* Nd3SbO7 [Cmcm]: ML-DFT-r2SCAN electronic permittivity by r2SCAN 4.14
* Se2O2F2 [C2]: ML-r²SCAN and r²SCAN+rVV10 electronic permittivity 3.90
* Co3PrO6 [P1]: ML-HSE06, on the structure from r²SCAN electronic permittivity 5.99
* SrCoFeO4 [Imma]: ML-r²SCAN+U and HSE06 electronic permittivity 4.62
* UTe2O9 [P-1]: ML-DFT-r2SCAN electronic permittivity by r2SCAN 4.51
* Na6MnS4 [P63mc]: ML-DFT-HSE06 electronic permittivity 3.55
* BaTe2O6 [Cmcm]: ML-DFT-r2SCAN electronic permittivity 4.25
* SrNbF7 [P21/m]: ML-DFT-r2SCAN electronic permittivity 2.50
* MgZn7O8 [Cm]: ML-DFT-HSE06 electronic permittivity 3.63
* CuNiCoFeO4 [P21/c]: ML-r²SCAN+U and HSE06 electronic permittivity 5.84
* GdSeCl [R-3m]: ML-r²SCAN and HSE06 electronic permittivity 4.53
* CoVBr6 [R3m]: ML-DFT-HSE06 electronic permittivity 4.98
* PdCrSbS6 [P42nm]: ML-r²SCAN+U and PBEsol+U electronic permittivity 15.6
* AgZnGaSe3 [Cm]: ML-DFT-HSE06 electronic permittivity 6.69
* AgSc(CO3)2 [R-3]: ML-r²SCAN+rVV10 and HSE06 electronic permittivity 3.13
* HgZnAs4 [Pc]: ML-DFT-r2SCAN electronic permittivity by r2SCAN 13.2
* Cu2NiGeO5 [C2/m]: ML-DFT-HSE06 electronic permittivity 4.02
* KPb7Ti15TcO40 [Cc]: ML-DFT-r2SCAN electronic permittivity 5.51
* La3NbO7 [C2221]: ML-DFT-r2SCAN electronic permittivity by r2SCAN 4.59
* Sr3BiP [Pnma]: ML-r²SCAN and r²SCAN+rVV10 electronic permittivity 8.1
* BaCr(PO4)2 [P-3]: ML-r²SCAN+U and HSE06 electronic permittivity 3.68
* K3MnSO8 [C2/c]: ML-DFT-HSE06 electronic permittivity 2.54
* LiCaRhH6 [F-43m]: ML-DFT-r2SCAN electronic permittivity 4.08
* TiMn2SiO6 [P-1]: ML-r²SCAN+U and HSE06 electronic permittivity 3.99